According to ML-r2SCAN+rVV10, GaAl4P5 (I-4) (temperature: 300) has a mean lattice thermal conductivity with one isotope of each element at 300 K by the Boltzmann equation in r2SCAN of 46 W/(m K).
According to ML-r2SCAN with HSE06 band edges, MgRh on BP(001) (remark: this method failed a lab check) has an electron barrier of 1.28 eV.
According to ML-RPBE, the (010) surface plane of monoclinic Cu₂BeSbSe₃S (#7) has an adsorption energy of H by RPBE of 0.13 eV.
At the ML-r2SCAN with HSE06 band edges level, La substituting for Ba in rhombohedral BaTiO₃ (#160) (at the chemical potential limit most favorable to the defect) (remark: further charges may be stable) shows a formation energy with Fermi level in mid gap of -1.61 eV.
According to ML-r2SCAN+U, the (015) surface plane of orthorhombic Sr₃Fe₂O₅ (#71) (from the bulk band edges) has an ionization energy of 3.43 eV.
At the ML-r2SCAN level, the (110) surface of SrNb2O(As4O13)(As2O7) (C2/m) shows an ionization energy of 8.09 eV.
According to ML-r2SCAN, La₀.₉₅Ti₀.₀₅O₁.₅₂ glass (remark: a learned potential made the glass) has a static dielectric constant of 26.5.
According to ML-r2SCAN, the (011) surface plane of monoclinic CaSnCO₅ (#15) (from the bulk band edges) has an ionization energy of 7.16 eV.
According to ML-r2SCAN with HSE06 band edges, C substituting for O in monoclinic Cu(BrO₃)₂ (#4) (remark: further charges may be stable) has a transition level above valence band (0/-1) of 2.81 eV.
At the ML-r2SCAN and r2SCAN+rVV10 level, Tl2HgS4 (P-1) shows an electronic permittivity of 8.1.
According to ML-r2SCAN, trigonal Bi₃SeS₂ (#164) has an estimated band gap of 0.00 eV.
According to ML-r2SCAN+rVV10, rhombohedral La₃ScS₆ (#148) (for T = 300 K) has an isotopically pure lattice thermal conductivity of 3.20 W/(m K).
According to ML-r2SCAN+rVV10, the (103) surface plane of orthorhombic MgMnCl₃ (#62) has a surface energy of 0.36 J/m2.
According to ML-HSE06, tetragonal Ra₈Sb₅Cl (#82) has an estimated band gap of 1.35 eV.
According to ML-r2SCAN, rhombohedral Ca₂Sn₂PtAu₂ (#148) has an energy of formation of -0.76 eV/atom.
According to ML-HSE06, Na2BaMnV2O8 (Cc) has an estimated band gap of 3.60 eV.